Machine-learning estimates, not calculations

## m-HfO2, Cu_i interstitial beside an extra, interstitial Cu atom
estimated HSE06 results
remark: shallow levels aren't counted
transition level above valence band (+2/0): 4.41 eV